Hi all, just a reminder that the ML-estimated room-temperature thermal conductivity of LaAsS2O is 1.21 W/m·K.
Hi all, just a reminder that the ML-estimated room-temperature thermal conductivity of Sr₀.₄₇Cd₀.₅₃F₂ is 4.78 W/m·K.
Hi all, just a reminder that the ML-estimated room-temperature thermal conductivity of Ho2Se3 is 1.36 W/m·K.
Hi all, just a reminder that the ML-estimated room-temperature thermal conductivity of Tl0.6Cl0.4InAu2.04 is 22.5 W/m·K.